Estimates for ideal, clean interfaces

We ran ML-predicted r2SCAN+rVV10 on ScPd₃(110) on top of VIr₃(110) and found that its work of separation is 5.6 J/m². When NiSi(001) on top of NdZn(100) is calculated with ML-predicted r2SCAN+rVV10, the work of separation is 3.09 J/m². When Zr₂Si(001) on top of V₅Si₃(100) is calculated with ML-predicted r2SCAN+rVV10, the work of separation is 4.44 J/m². When ZrTe(101̄0) on top of TiAlN₂(001) [rock salt (100)] is calculated with ML-predicted r2SCAN+rVV10, the work of separation is 1.09 J/m². When ZrPtGe(100) on top of Mo(100) is calculated with ML-predicted r2SCAN+rVV10, the work of separation is 4.02 J/m². We ran ML-predicted r2SCAN+rVV10 on PtIn₂(111) on top of RbDyS₂(101̄1) (remark: this method failed a lab check: work of separation) and found that its work of separation is 0.67 J/m². We ran ML-predicted r2SCAN+rVV10 on PrMg(100) on top of BaSrTi₂O₆(100) [perovskite (110)] (remark: this method failed a lab check: work of separation) and found that its work of separation is 2.01 J/m². We ran ML-predicted r2SCAN+rVV10 on the Co(0001)–HfSi₂(111) interface (remark: this method has passed no lab check, and failed one on pairs that react) and found that its work of separation is 3.77 J/m².